1. VRu2Rh8Ir (space group P4/mmm): ML-DFT-r2SCAN E_form -0.13 eV per atom
2. amorphous Si0.45B0.3Ge0.25O0.794N0.704: ML-r2SCAN with HSE06's shift (remark: a learned potential made the glass; this method failed a lab check) predicted Tauc gap 4.37 eV
3. Li6La6Al4Au3 (space group R3m): ML-DFT-r2SCAN predicted band gap Eg 0.00 eV
4. amorphous Ge60In40: ML-r2SCAN+rVV10 (remark: a learned potential made the glass) ΔE_form 0.11 eV per atom